Estimated by a model fitted to DFT

ZrSiO$_4$ (space group I4$_1$/amd), nearest-neighbor Y$_\text{Zr}$–Re$_\text{Si}$ pair by ML-predicted HSE → binding energy (positive if they attract) (Re_Si(0) + Y_Zr(-1) → Re_Si–Y_Zr(-1)) 0.2 eV
zinc-blende GaP, nearest-neighbor Co$_\text{i}$–Ta$_\text{Ga}$ pair by ML-HSE → binding energy (positive if they attract) (Ta_Ga(+1) + Co_i(+1) → Ta_Ga–Co_i(+2)) -0.11 eV
wurtzite GaN (space group P6$_3$mc), nearest-neighbor N$_\text{i}$–Sc$_\text{Ga}$ pair by ML-estimated HSE → binding energy (positive if they attract) (Fermi level at the valence band's top) 0.26 eV
α-quartz SiO2 (space group P3221), S on O's site next to Sc on Si's site by ML-estimated HSE → binding energy (positive if they attract) (S_O(+2) + Sc_Si(+1) → S_O–Sc_Si(+3)) 4.83 eV
Si-I, nearest-neighbor Pd$_\text{Si}$–Ag$_\text{Si}$ pair by ML-HSE → binding energy (positive if they attract) (Ag_Si(0) + Pd_Si(0) → Ag_Si–Pd_Si(0)) 1.58 eV
2H-WSe$_2$ (space group P6$_3$/mmc), nearest-neighbor Fe$_\text{i}$–S$_\text{Se}$ pair by ML-predicted HSE → binding energy (positive if they attract) (S_Se(0) + Fe_i(+2) → S_Se–Fe_i(+2)) 0.01 eV
2H-MoS$_2$ (space group P6$_3$/mmc), nearest-neighbor Fe$_\text{i}$–C$_\text{S}$ pair by estimated HSE → binding energy (positive if they attract) (between neutral defects) 2.56 eV
zinc-blende GaAs (space group F$\bar{4}$3m), nearest-neighbor Ta$_\text{Ga}$–Ge$_\text{Ga}$ pair by ML-HSE → binding energy (positive if they attract) (Ge_Ga(+1) + Ta_Ga(0) → Ge_Ga–Ta_Ga(+1)) 0.06 eV
cubic CaF$_2$, nearest-neighbor Mn$_\text{Ca}$–In$_\text{Ca}$ pair by ML-predicted HSE → binding energy (positive if they attract) (Fermi level at the conduction band's bottom) -0.05 eV
β-Ga$_2$O$_3$, nearest-neighbor Ta$_\text{Ga}$–As$_\text{Ga}$ pair by ML-HSE → binding energy (positive if they attract) (Fermi level at the conduction band's bottom) 0.3 eV
cubic diamond (C), nearest-neighbor Al$_\text{C}$–Ag$_\text{C}$ pair by ML-estimated HSE → binding energy (positive if they attract) (Ag_C(0) + Al_C(-1) → Ag_C–Al_C(-1)) 3.33 eV
cubic BN, nearest-neighbor Mg$_\text{B}$–In$_\text{B}$ pair by surrogate HSE → binding energy (positive if they attract) (Fermi level at the conduction band's bottom) -0.23 eV
zinc-blende CdTe (space group F-43m), Be on Cd's site next to Be on Cd's site by surrogate HSE → binding energy (positive if they attract) (between neutral defects) -0.02 eV
wurtzite AlN, nearest-neighbor S$_\text{N}$–Na$_\text{Al}$ pair by ML-HSE → binding energy (positive if they attract) (Na_Al(-2) + S_N(+1) → Na_Al–S_N(-1)) 1.45 eV
zinc-blende InP, nearest-neighbor H$_\text{i}$–Lu$_\text{In}$ pair by surrogate HSE → binding energy (positive if they attract) (between neutral defects) 0.21 eV
zinc-blende SiGe (space group F-43m), Be on Si's site next to S on Si's site, an ordered alloy by surrogate HSE → binding energy (positive if they attract) (Be_Si(-2) + S_Si(+1) → Be_Si–S_Si(-1)) 0.69 eV
cubic Sc2O3 (space group Ia-3), Sn on Sc's site next to interstitial F by ML-predicted HSE → binding energy (positive if they attract) (between neutral defects) 3.91 eV
Si2N2O (space group Cmc21), Ag on Si's site next to interstitial C by estimated HSE → binding energy (positive if they attract) (Ag_Si(0) + C_i(+1) → Ag_Si–C_i(+1)) 2.97 eV
InGaZnO$_4$ (space group P2/m), vanadium interstitial neighboring gallium-site tungsten, modeled as an ordered alloy by ML-estimated HSE → binding energy (positive if they attract) (W_Ga(+1) + vanadium_i(0) → W_Ga–vanadium_i(+1)) 0.72 eV
CuAu-type In$_{0.5}$Ga$_{0.5}$As, nearest-neighbor Sr$_\text{Ga}$–La$_\text{Ga}$ pair, modeled as an ordered alloy by ML-estimated HSE → binding energy (positive if they attract) (La_Ga(0) + Sr_Ga(0) + h⁺ → La_Ga–Sr_Ga(+1)) 0.03 eV
β-Si$_3$N$_4$, nearest-neighbor Fe$_\text{Si}$–Be$_\text{Si}$ pair by ML-predicted HSE → binding energy (positive if they attract) (between neutral defects) 0.92 eV
HfZrO4 (space group Pc), La on Zr's site next to Lu on Hf's site, an ordered alloy by ML-HSE → binding energy (positive if they attract) (La_Zr(+1) + Lu_Hf(0) → La_Zr–Lu_Hf(+1)) 0.87 eV
4H-SiC, nearest-neighbor La$_\text{C}$–B$_\text{C}$ pair by ML-HSE → binding energy (positive if they attract) (Fermi level at the valence band's top) 1.24 eV
alpha-SnO (space group P4/nmm), nearest-neighbor Na$_\text{Sn}$–Al$_\text{Sn}$ pair by ML-predicted HSE → binding energy (positive if they attract) (Al_Sn(-1) + Na_Sn(-1) → Al_Sn–Na_Sn(-2)) -0.12 eV
cubic Y$_2$O$_3$, nearest-neighbor N$_\text{O}$–Ag$_\text{Y}$ pair by estimated HSE → binding energy (positive if they attract) (Ag_Y(0) + N_O(+2) → Ag_Y–N_O(+2)) 3.5 eV
zinc-blende ZnSe (space group F$\bar{4}$3m), nearest-neighbor V$_\text{Se}$–Ta$_\text{Zn}$ pair by ML-HSE → binding energy (positive if they attract) (between neutral defects) 0.81 eV
m-ZrO$_2$, nearest-neighbor Sc$_\text{Zr}$–In$_\text{Zr}$ pair by ML-HSE → binding energy (positive if they attract) (Fermi level at the host's own trapped hole's level) 0.61 eV
baddeleyite-type HfO$_2$, nearest-neighbor Ta$_\text{Hf}$–Nb$_\text{Hf}$ pair by ML-predicted HSE → binding energy (positive if they attract) (Nb_Hf(+1) + Ta_Hf(+1) → Nb_Hf–Ta_Hf(+2)) -0.15 eV
diamond-cubic Ge, nearest-neighbor O$_\text{i}$–N$_\text{i}$ pair by ML-predicted HSE → binding energy (positive if they attract) (N_i(+1) + O_i(0) → N_i–O_i(+1)) 1.35 eV
cubic In$_2$O$_3$, nearest-neighbor O$_\text{i}$–Be$_\text{In}$ pair by ML-predicted HSE → binding energy (positive if they attract) (Be_In(0) + O_i(+1) → Be_In–O_i(+1)) 1.77 eV
alpha-Al$_2$O$_3$ (space group R$\bar{3}$c), nearest-neighbor Cu$_\text{i}$–S$_\text{O}$ pair by ML-estimated HSE → binding energy (positive if they attract) (Fermi level at mid-gap) 0.58 eV
rock-salt MgO, nearest-neighbor H$_\text{i}$–Ni$_\text{Mg}$ pair by surrogate HSE → binding energy (positive if they attract) (Fermi level at mid-gap) 0.58 eV